* Mn2Ru6C [Fm-3m]: ML-HSE06 hybrid DFT estimated E_gap 0.0 eV
* La5NiTePd14Pt2 [No. 166]: ML-HSE06 hybrid DFT estimated E_gap 0.0 eV
* Fe6GaTi5O18 [No. 120]: ML-HSE06 hybrid DFT estimated E_gap 1.2 eV
* LuNdVB6 [No. 55]: ML-HSE06 hybrid DFT (remark: 4f levels left out) estimated E_gap 0.0 eV
* TlAl5O8 [P-1]: ML-HSE06 hybrid DFT estimated E_gap 4.9 eV
* Be4P2S [No. 115]: ML-HSE06 hybrid DFT estimated E_gap 1.5 eV
* Zr3O3N2 [No. 63]: ML-HSE06+D3 estimated E_gap 4.1 eV
* La2PN [No. 129]: ML-HSE06 hybrid DFT estimated E_gap 0.2 eV
* RbPrS2 [No. 166]: ML-HSE06 hybrid DFT (remark: 4f levels left out) estimated E_gap 3.1 eV
* Rb4Gd2MnSnO8 [Cmcm]: ML-HSE06 hybrid DFT estimated E_gap 2.8 eV
* NiGa2TeS3 [P1]: ML-HSE06 hybrid DFT estimated E_gap 1.7 eV
* Sc2CuTe [No. 63]: ML-HSE06 hybrid DFT estimated E_gap 0.0 eV